Compound	Symmetry	Method	Remark	Result
Fe5Ge3(0001) slab	P63/mcm	an ML model of the study of adsorption in HSE06 (starting from r²SCAN+rVV10's structures)	-	HSE06-calculated hydrogen adsorption energy ΔE_H -0.54 eV
LiHg2GaTe4	I-42m	ML-HSE06	-	estimated energy band gap 1.19 eV
Si–Ti–O–N glass (21.4 at.% Si, 14.9 at.% Ti, 45.9 at.% O and 17.8 at.% N)	-	ML-HSE06	a learned potential made the glass	estimated band gap E_g including band-tail states 3.03 eV
Co3In2Ga2(011) slab	Immm	ML-r2SCAN	-	surface energy σ 1.23 J/m^2
La7Zr6Ga14CuPd26(100) slab	P-4m2	ML-PBEsol	-	surface energy σ 1.36 J/m^2
GaBi8N3F8	C2	ML-r²SCAN+rVV10	-	estimated energy band gap 0.06 eV
Pt5Ga2Al(122) slab	Pbam	ML-r2SCAN	-	NH3 adsorption energy (r2SCAN) -1.17 eV
La2Y3Zn6Ag3Ru3	P-1	ML-r2SCAN	-	shear modulus G 28.3 GPa
LaAl0.25Lu0.75O3/Sr0.5Pb0.5SnO3, strained to KNb0.5Sb0.5O3 (001)	-	an ML model of a dielectric-dependent hybrid + spin-orbit coupling	this method failed a lab check	conduction band offset (Sr0.5Pb0.5SnO3 relative to LaAl0.25Lu0.75O3) -3.12 eV
Tm6Th3PbO17	P1	ML-r2SCAN	-	bulk modulus B 164 GPa
Ba4PbSn3Si12O36	P312	ML-HSE06	-	estimated energy band gap 4.48 eV
film of Na(110) on PbF2(111)	-	ML-r²SCAN+rVV10	this method failed a lab check	work of separation (WoS) 0.60 J/m^2